Learned estimates of DFT results for real and hypothetical materials (not calculations)

ML-r2SCAN with HSE06 band edges run on Nb3Au2 on diamond(111) (remark: this method failed a lab check) finished: electron Schottky barrier = 4.0 eV